{"compound": "Na3ErCl6", "space_group": "Pmmn", "method": "ML-r2SCAN and r2SCAN+rVV10", "static dielectric constant": 6.19}
{"compound": "K2Mg(CO3)2", "space_group": "R-3m", "method": "ML-DFT (r2SCAN)", "static dielectric constant": 6.41}